Values estimated by a neural network for materials that may not exist (not first-principles results):

1. Au4CoAl5 in P4/mmm, No. 123: ML-r2SCAN meta-GGA elastic tensor component C13 132 GPa
2. Mg3Si4Bi in R-3m: ML-r2SCAN meta-GGA elastic tensor component C13 32 GPa